{"formula": "lanthanum zirconium oxide (La2Zr2O7)", "sg": "C2/m", "case": "Lu-on-La substitution (LuLa), in the growth regime where the defect forms most readily", "xc": "ML-r2SCAN with HSE06 band edges", "remark": "further charges may be stable", "formation energy with Fermi level in mid gap [eV]": 0.58}
{"formula": "Pb(111) on InTaO4(010) (wolframite structure)", "xc": "ML-r2SCAN+rVV10 with HSE06 band edges", "electron barrier [eV]": 1.93}
{"formula": "crystalline MoAlN2 on amorphous HfO2 with 4.5 O/nm² between them", "xc": "ML-r2SCAN", "remark": "a learned potential made the glass; this method failed a lab check", "effective work function [eV]": 4.69}
{"formula": "β-Al0.5In0.25Ga1.25O3/β-Al1.5In0.5O3 on β-AlIn0.5Ga0.5O3(010)", "xc": "an ML model of a dielectric-dependent hybrid+SOC", "remark": "this method failed a lab check", "electron barrier from the first layer into the second [eV]": 0.59}
{"formula": "Mn2AgSi", "sg": "Fm-3m", "xc": "ML-r2SCAN", "bulk modulus [GPa]": 108}
{"formula": "Al8Zn8Sn4As16Se3O", "sg": "I-4m2", "xc": "ML-r2SCAN+rVV10", "predicted band gap [eV]": 0.64}
{"formula": "TiIr3/Cd2SeTe(110) contact", "xc": "ML-r2SCAN with HSE06 band edges", "remark": "this method failed a lab check", "electron barrier [eV]": -0.14}
{"formula": "tetragonal Mo2N(001)/SiO2(110) [I-42d] interface", "xc": "ML-r2SCAN+rVV10 with HSE06 band edges", "remark": "this method failed a lab check", "electron barrier [eV]": 3.04}
{"formula": "elemental manganese (Mn)", "sg": "I-43m", "case": "La at infinite dilution", "xc": "ML-r2SCAN", "heat of solution from its element [eV]": 1.44}
{"formula": "MgZr2Sc9N5", "sg": "Cmm2", "xc": "ML-HSE06", "predicted band gap [eV]": 0.00}
{"formula": "junction between InAsP (P content 25%) and In0.4375Al0.5625As0.9375Sb0.0625 on GaSb(001)", "xc": "ML-HSE06+SOC", "remark": "this method failed a lab check", "electron barrier from the first layer into the second [eV]": 0.55}
{"formula": "Ca3GeO", "sg": "R-3m", "case": "C interstitial defect (C_i)", "xc": "an ML model of the study of a defect (r2SCAN, against HSE06's band edges)", "remark": "further charges may be stable", "defect's formation energy in mid-gap, under the growth that favours it [eV]": 2.58}